## V2C contact on InP(100)
ML-r²SCAN with HSE06 band edges results
remark: this method failed a lab check
electron barrier: 0.3 eV

## cubic SrTiO3(110) covered by orthorhombic As2O5(110)
ML-r²SCAN+rVV10 with HSE06 band edges results
valence offset (film less substrate): -0.9 eV

## trigonal TiTe2(0001)/tetragonal HgCdTe2(112) [zincblende (110)] interface
ML-r²SCAN+rVV10 with HSE06 band edges results
remark: this method failed a lab check
electron barrier: 0.2 eV

## tetragonal KAl3As2Se2 (P-4m2), neutral Va_As, As-rich
ML-r2SCAN results
defect formation energy: 4.4 eV

## 1L ZrS3/Cd(10-10) interface
ML-r²SCAN+rVV10 results
unrelaxed work of separation: 0.4 J/m²

## rhombohedral Ca3V2Se8(0001) slab (R-3m), from the bulk band edges
ML-HSE06 results
ionization potential: 5.8 eV

## orthorhombic K2As3 (Pnma)
ML-r²SCAN+rVV10 results
remark: without LO-TO splitting
top optical phonon: 268 cm⁻¹

## rhombohedral Mg2MnBe3Zn6O3 (R-3m)
ML-r2SCAN results
shear modulus: 68 GPa

## hexagonal CoTi3S6 (P6322)
ML-HSE06 results
predicted band gap: 0.0 eV

## La0.5Bi0.5ScO3/Ca0.5Pb0.5HfO3, pseudomorphic on LaScO3(001)
an ML model of a dielectric-dependent hybrid + spin-orbit coupling results
remark: this method failed a lab check
electron barrier from the first layer into the second: 0.8 eV

## triclinic Zr3V2BSb3O18 (P-1)
ML-r2SCAN results
remark: without LO-TO splitting
top optical phonon: 994 cm⁻¹

## F-43m InSb(110) on P21/c SrBiO3(10-1)
ML-r²SCAN+rVV10 with HSE06 band edges results
valence offset (film less substrate): 0.7 eV

## amorphous SiO2/HfO2 gate stack with 75% Dy–25% Te oxide dipole layer
ML-r2SCAN results
remark: a learned potential made the glass; this method failed a lab check; the HfO2 is largely crystalline
threshold shift: -0.42 V

## Cu2Mn3Te4 (I-42m)
ML-r²SCAN+rVV10 results
energy of formation: -0.4 eV per atom

## trigonal Cd2Al4Cr3Se12(0001) slab (P-3m1)
ML-r²SCAN+rVV10 results
work function: 4.4 eV

## monoclinic Rb3AlS3(0 1 0) slab (C2/m)
ML-r²SCAN+rVV10 results
ionization potential: 3.5 eV